Estimates for ideal, clean interfaces

Fm-3m NaF(100) on R-3m CuRhO2(10-11) / estimated r²SCAN+rVV10 / work of separation: 0.38 J m⁻²
Pt₅Se₄(001) with a Ti₅Si₄(001) overlayer / estimated r²SCAN+rVV10 / work of separation: 2.61 J m⁻²
cubic C(110) with a Cu₂GeTe₃(010) overlayer / estimated r²SCAN+rVV10 (remark: this method failed a lab check: work of separation) / work of separation: 1.89 J m⁻²
P42/mnm Ti2N(210) on P-31m Ta2N(11-2-1) / estimated r²SCAN+rVV10 / work of separation: 4.85 J m⁻²
Fm-3m Co(111) on Pa-3 MgSe2(100) / estimated r²SCAN+rVV10 (remark: this method failed a lab check: work of separation) / work of separation: 1.7 J m⁻²
Ba(110) on TiB(210) (FeB structure) / estimated r²SCAN+rVV10 (remark: this method has passed no lab check, and failed one on pairs that react) / work of separation: 1.76 J m⁻²
ferroelectric orthorhombic HfO₂(110) with a Xe(110) overlayer / estimated r²SCAN+rVV10 / work of separation: 0.26 J m⁻²
CaGa₄O₇(100) with a Ta(100) overlayer / estimated r²SCAN+rVV10 (remark: this method failed a lab check: work of separation) / work of separation: 3.02 J m⁻²
ScVO₄(100) with a CuSe₂(001) overlayer / estimated r²SCAN+rVV10 (remark: this method failed a lab check: work of separation) / work of separation: 0.62 J m⁻²
Sn(101) with a PtSn₂(110) overlayer / estimated r²SCAN+rVV10 / work of separation: 1.16 J m⁻²
P2/c ScNbO4(110) on R-3c Ba3W2O9(01-12) / estimated r²SCAN+rVV10 / work of separation: 0.84 J m⁻²
RbNdS₂(101̄4) with a LiAlGe(110) overlayer / estimated r²SCAN+rVV10 / work of separation: 0.65 J m⁻²
Fd-3m LiGa(110) on Cmcm ScSi(001) / estimated r²SCAN+rVV10 / work of separation: 1.57 J m⁻²
ScPt(110) with a NiSb(101̄1) overlayer / estimated r²SCAN+rVV10 / work of separation: 2.37 J m⁻²
rhombohedral Al₂O₃(0001) with a RhF₃(0001) overlayer / estimated r²SCAN+rVV10 / work of separation: 3.36 J m⁻²
Nb₅Te₄(100) with a PdTe₂(0001) overlayer / estimated r²SCAN+rVV10 / work of separation: 0.36 J m⁻²
Bi(0001) with a NbPd₃(001) overlayer / estimated r²SCAN+rVV10 / work of separation: 1.43 J m⁻²
TiSe(101̄0) with a NiSi(001) overlayer / estimated r²SCAN+rVV10 / work of separation: 1.47 J m⁻²
Pnma TcP3(100) on R-3c Cr2O3(10-11) / estimated r²SCAN+rVV10 / work of separation: 1.88 J m⁻²
MoN(101̄1) with a PdCoO₂(0001) overlayer / estimated r²SCAN+rVV10 / work of separation: 4.49 J m⁻²
AgMg(110) on CoSi₂(110) / estimated r²SCAN+rVV10 (remark: this method has passed no lab check, and failed one on pairs that react) / work of separation: 2.27 J m⁻²
Cu(100) with a PtGe₂(010) overlayer / estimated r²SCAN+rVV10 / work of separation: 2.58 J m⁻²
AgScO₂(0001) with a NbAu₂(112̄0) overlayer / estimated r²SCAN+rVV10 (remark: this method failed a lab check: work of separation) / work of separation: 2.2 J m⁻²
Ti₂AlC(0001) with a Sn(101) overlayer / estimated r²SCAN+rVV10 / work of separation: 3.33 J m⁻²
Pm-3m BaSnO3(110) on Pa-3 PtAs2(110) / estimated r²SCAN+rVV10 / work of separation: 1.5 J m⁻²
Cu(100) with a Hf₂Te(100) overlayer / estimated r²SCAN+rVV10 / work of separation: 2.3 J m⁻²
ThN(100) with a Pd₇Se₄(010) overlayer / estimated r²SCAN+rVV10 / work of separation: 2.82 J m⁻²
CaO₂(001) with an AgScO₂(0001) overlayer / estimated r²SCAN+rVV10 / work of separation: 0.94 J m⁻²
Im-3m Cr(111) on Im-3m Li(111) / estimated r²SCAN+rVV10 / work of separation: 1.98 J m⁻²
Sb₂Se₃(101) with a WC(101̄0) overlayer / estimated r²SCAN+rVV10 (remark: this method failed a lab check: work of separation) / work of separation: 0.74 J m⁻²
Ag₂SiO₃(001) with a Li₃Sb(100) overlayer / estimated r²SCAN+rVV10 / work of separation: 2.42 J m⁻²
RuAl(110) on corundum-type Al₂O₃(011̄2) / estimated r²SCAN+rVV10 (remark: this method failed a lab check: a work of adhesion's change between two substrates) / work of separation: 1.5 J m⁻²